compound, space group, case, functional, remark, result
BaRa₃Tc₂O₁₀, "Pnma, orthorhombic", -, ML-HSE, -, electronic permittivity 4.78
Pb₅La₂S₈, "C2/m, monoclinic", "S monovacancy, Δμ at the growth limit of lowest defect ΔH_f", ML-r²SCAN with HSE06 band edges, further charges may be stable, formation energy with Fermi level in mid gap 0.87 eV
KNa₃(N₃)₄, "P422, tetragonal", temperature: 300, ML-r²SCAN, -, mean lattice thermal conductivity with one isotope of each element at 300 K by the Boltzmann equation in r2SCAN 1.02 W/(m K)
HfZr2F2, C2/m, (131) surface, ML-r²SCAN, -, surface energy 1.18 J/m²
1L-PdS₂/scandium (0001) interface, -, -, ML-r²SCAN+rVV10 with HSE06 band edges, this method failed a lab check, electron barrier 1.25 eV
Al2InGa4Ir5, Pm, -, ML-r²SCAN, -, bulk modulus 176 GPa
AgInSnS4, Imma, (110) surface, ML-r²SCAN+rVV10, -, ionization energy 5.94 eV
R3̄m RbSmO₂ (0001)/P2₁ HZO (001) [ferroelectric hafnia (100)] junction, -, -, ML-r²SCAN+rVV10, this method failed a lab check, work of separation 0.28 J/m²
CsLiNpCl₆, "P3̄1c, trigonal", -, ML-HSE, -, predicted band gap 3.67 eV
AgPdO₂, "Pmmm, orthorhombic", -, ML-r²SCAN, -, shear modulus 23.7 GPa
AgZn₂AlTe₄, "I4̄2m, tetragonal", -, ML-r²SCANh, -, electronic permittivity 7.35
tin (100)–rock salt-structured lithium fluoride (110) interface, -, -, ML-r²SCAN+rVV10, this method failed a lab check, work of separation 0.34 J/m²